* SiFeSe in Pmn21, (011) surface: ML-r²SCAN+rVV10 surface energy 1.16 J/m²
* Sc2V4ZnInPt6 in Pbam: ML-DFT (r2SCAN) bulk modulus 166 GPa
* Mg9Te8Se9 in Fddd: ML-DFT (r2SCAN) electronic permittivity by r2SCAN 9.2
* cubic ordered In0.75Al0.25Sb in P-43m, Sb interstitial: ML-hybrid DFT (HSE06) (remark: further charges may be stable) transition level above valence band (0/-1) 0.76 eV
* Pd(111)/Sb2O3(100) interface: ML-r²SCAN+rVV10 with HSE06 band edges electron barrier 1.61 eV
* BS2 in P21/c, B vacancy: ML-r²SCAN+rVV10 with HSE06 band edges (remark: further charges may be stable) transition level above valence band (0/-1) 1.41 eV
* Sr4LaYTa2O12 in P-1: ML-HSE06+D3 energy of formation -3.35 eV per atom
* rhombohedral Na4MgAs2 in R-3m: ML-evGW0 estimated band gap 1.72 eV
* orthorhombic BaSnS3 in Pnma, substitutional Fe on the Sn site: ML-r²SCAN+rVV10 with HSE06 band edges (remark: further charges may be stable) transition level above valence band (0/-1) 0.85 eV
* Pm-3m YMg(111) on P4/mmm K2PtCl4(001): ML-r²SCAN+rVV10 (remark: this method failed a lab check) work of separation 1.82 J/m²
* monoclinic Mg2GePb2O8(100) surface in C2/m: ML-DFT (r2SCAN) ionization potential 7.07 eV
* trigonal TiVGaO in P-3m1: ML-DFT (r2SCAN) shear modulus 87 GPa
* cadmium in tantalum at 600 K: ML-DFT (r2SCAN) free energy of segregation to grain boundaries -0.42 eV
* orthorhombic MnCuP in Pmm2: ML-HSEsol (remark: without LO-TO splitting) top optical phonon 357 cm⁻¹
* AgBS4N4 in P-43m: ML-DFT (r2SCAN) static permittivity 6.12
* orthorhombic ordered Hg0.5Zn0.5Te in Pna2_1: ML-DFT (r2SCAN) electronic permittivity by r2SCAN 10.0
* monoclinic Cs3SnBiZrTe3 in P2_1/c, temperature: 300: ML-DFT (r2SCAN) mean lattice thermal conductivity with one isotope of each element at 300 K by the Boltzmann equation in r2SCAN 0.240 W/(m K)
* tetragonal SmGa6(001) surface in P4/nbm: ML-RPBE adsorption energy of N by RPBE 0.16 eV
* hexagonal Ta4GeB2As in P-6m2: ML-HSE06 with spin-orbit coupling estimated band gap 0.00 eV
* InAlSb (12.5% In)/In0.3125Al0.125Ga0.5625As, coherently strained to (001)-oriented GaSb: ML-HSE06 + spin-orbit coupling (remark: this method failed a lab check) hole barrier from the first layer into the second 0.11 eV
* hexagonal ordered Ti2In0.5Al0.5Hg in P6/mmm: ML-DFT (r2SCAN) bulk modulus 106 GPa
* PrAg2Sb2 in I4/mmm: ML-DFT (r2SCAN) (remark: 4f levels left out) estimated band gap 0.00 eV
* ZnCdSe (43.75% Zn)/Al0.0625Ga0.9375As0.5P0.5, coherently strained to (110)-oriented In0.3125Ga0.6875As: ML-HSE06 + spin-orbit coupling (remark: this method failed a lab check) hole barrier from the first layer into the second -0.68 eV
* rhombohedral YRu2Si6O in R-3m: ML-DFT (r2SCAN) bulk modulus 153 GPa
* amorphous Al2Ti2O7 on Ge7Sn: ML-r²SCAN with hybrid band edges (remark: a learned potential made the glass; this method failed a lab check) electron barrier 1.96 eV
* trigonal Ta7V2Ge5C3(01-12) surface in P-3m1: ML-DFT (r2SCAN) work function 4.18 eV
* amorphous La36Hf36P28 oxide: ML-DFT (r2SCAN) (remark: a learned potential made the glass) static dielectric constant 15.3
* orthorhombic Mg2InPN4 in Pmn2_1, substitutional Ga on the Mg site: ML-r²SCAN with HSE06 band edges (remark: further charges may be stable) transition level above valence band (+1/0) 3.18 eV
* Ba9V4As2O24 in P-3m1: ML-DFT (r2SCAN) energy of formation -2.86 eV per atom
* rhombohedral Ga3Fe3NiB8OsO24(3-1-21) surface in R-3, from the bulk band edges: ML-hybrid DFT (HSE06) ionization potential 7.33 eV
* tetragonal ScAg2In4 in I4/mmm: ML-DFT (r2SCAN) shear modulus 25.6 GPa
* orthorhombic Li4TeHfO6 in Pna2_1: ML-DFT (r2SCAN) mean electron mass 1.26 electron masses